Machine-learning estimates, not calculations

## orthorhombic CrB (010) grown on orthorhombic CaCl2 (100)
estimated r²SCAN+rVV10 results
remark: this method failed a lab check: work of separation
ideal work of separation (W_sep): 0.7 J/m²

## P42/mnm TaO2(100) on I-4 Ti3Ge(110)
estimated r²SCAN+rVV10 results
ideal work of separation (W_sep): 2.2 J/m²

## cubic K2SnCl6 (111) grown on cubic Tl2PtCl6 (111)
estimated r²SCAN+rVV10 results
ideal work of separation (W_sep): 0.33 J/m²

## cubic BeSe (100) grown on tetragonal Ca2ZnN2 (001)
estimated r²SCAN+rVV10 results
ideal work of separation (W_sep): 2.02 J/m²

## orthorhombic Ga (001) grown on tetragonal KInTe2 (100)
estimated r²SCAN+rVV10 results
remark: this method failed a lab check: work of separation
ideal work of separation (W_sep): 0.49 J/m²

## orthorhombic V3B4 (001) grown on tetragonal InGaSb2 (112) [zincblende (110)]
estimated r²SCAN+rVV10 results
remark: this method failed a lab check: work of separation
ideal work of separation (W_sep): 2.52 J/m²

## cubic YZn (110) grown on orthorhombic ZrO2 (110)
estimated r²SCAN+rVV10 results
remark: this method failed a lab check: work of separation
ideal work of separation (W_sep): 2.75 J/m²

## Rh(001) on Pd2Si(10−11) (Fe2P structure)
estimated r²SCAN+rVV10 results
remark: this method has passed no lab check, and failed one on pairs that react
separation work: 3.8 J/m²